These calculated values have been blurred a little, so none is exact

crystal	system	method	pair binding energy (S_P(+1) + Sn_In(+1) + 2 e⁻ → S_P–Sn_In(0)) [eV]
zinc-blende InP	complex of a sulfur atom occupying a phosphorus site and tin in place of one indium atom	approximate HSE06	0.16